Estimated by a model fitted to DFT

ML-predicted r²SCAN+rVV10 gives P6/mmm YCo5(0001) on Fm-3m Ir(111) a work of interfacial separation of 4.8 J/m².

ML-predicted r²SCAN+rVV10 predicts that P6/mmm ScB2(10-11) on R-3m NaYS2(10-14) (remark: this method failed a lab check: work of separation) has a work of interfacial separation of 0.9 J/m².

ML-predicted r²SCAN+rVV10 gives P6422 TaSi2(10-11) on R-3m RbYS2(0001) (remark: this method failed a lab check: work of separation) a work of interfacial separation of 0.37 J/m².

ML-predicted r²SCAN+rVV10 predicts that Fm-3m LaH2(110) on I4/m Ti5Se4(110) has a work of interfacial separation of 1 J/m².